Estimates, from a fitted model

Columns: ML-estimated forbidden gap [electronvolts]; ML-estimated highest zone-centre phonon frequency [cm⁻¹]; ML-estimated Debye temperature [K]; ML-estimated formation enthalpy [eV/atom]; ML-estimated melting temperature [K]
Zn₀.₉₃Mg₀.₀₇S = 3.65 359 342 -1.1 1763
Sr₃InSe₄Br = 2.71 234 212 -1.9 1467
NiAg2Se2 = 0.39 227 173 -0.21 1007
Cd6PClO5 = 2.22 673 252 -1.3 1409
NdC₂N₃ = 3.25 2044 386 -0.65 1313
K₂NaYI₆ (P2₁/c) = 3.62 183 126 -1.6 832
SrTl₄Se₃ = 1.07 144 134 -0.8 1052
In₀.₇₅Sc₀.₂₅GaO₃ = 4.00 726 499 -2.3 1966
EuAs₂GdO₈ = 3.39 903 382 -2.6 1672
Tl2AgF3 = 3.26 287 145 -1.5 637
Sm3FeWO9 = 2.25 792 408 -3.1 1943
Sb₂S₀.₁₃Se₂.₈₇ (Pnma) = 1.16 245 176 -0.25 839
K3GaP2 = 1.48 356 233 -0.57 997
K₃Y₀.₉₇Ce₀.₀₃P₂O₈ = 7.61 1117 423 -3.0 1598
YKGeSe₄ = 2.24 299 189 -1.3 1159
InCl3 = 5.10 309 166 -1.4 681